## film of fcc Al (110) on orthorhombic LaCrO3 (100)
ML-r²SCAN+rVV10 results
remark: this method failed a lab check
separation work: 1.84 J/m^2

## film of hexagonal AlN (11-20) on tetragonal BaZrN2 (001), lattice match 2
ML-r²SCAN+rVV10 results
remark: this method failed a lab check
separation work: 1.48 J/m^2

## film of orthorhombic Fe3Al2Si4 (010) on orthorhombic SrCaSn (101)
ML-r²SCAN+rVV10 results
remark: this method failed a lab check
separation work: 1.93 J/m^2

## film of orthorhombic Sr3GeO (010) on hexagonal MoSe2 (0001), lattice match 2
ML-r²SCAN+rVV10 results
remark: this method failed a lab check
separation work: 0.63 J/m^2

## film of orthorhombic Ni3B (001) on half-Heusler YNiSb (110)
ML-r²SCAN+rVV10 results
remark: this method failed a lab check
separation work: 3.18 J/m^2

## film of tetragonal Sr2ZnN2 (001) on cubic ZnS (110)
ML-r²SCAN+rVV10 results
remark: this method failed a lab check
separation work: 0.69 J/m^2

## film of rock-salt NaI (110) on cubic SiGe (110)
ML-r²SCAN+rVV10 results
remark: this method failed a lab check
separation work: 0.47 J/m^2

## film of tetragonal Sr4P2O (001) on tetragonal Ba2CaWO6 (110)
ML-r²SCAN+rVV10 results
remark: this method failed a lab check
separation work: 1.32 J/m^2

## film of cubic TaN (100) on orthorhombic Rb2S3 (010)
ML-r²SCAN+rVV10 results
remark: this method failed a lab check
separation work: 1.27 J/m^2

## film of hexagonal Co (0001) on trigonal Te (10-10)
ML-r²SCAN+rVV10 results
remark: this method failed a lab check
separation work: 1.83 J/m^2

## R-3m Ba2NF(0001) on I-42d CuGaS2(110)
ML-r²SCAN+rVV10 results
remark: this method failed a lab check
separation work: 0.85 J/m^2

## film of tetragonal RuIn3 (001) on rhombohedral MgPdF6 (01-12)
ML-r²SCAN+rVV10 results
remark: this method failed a lab check
separation work: 2.91 J/m^2